TiTaWRh (P4mm) was studied in ML-DFT (r2SCAN), where its longitudinal sound velocity equals 4.86 km/s.
Within ML-DFT (r2SCAN), intermetallic Ca$_5$Rh$_2$Ag (No. 140) is found to have a longitudinal sound velocity of 3.92 km/s.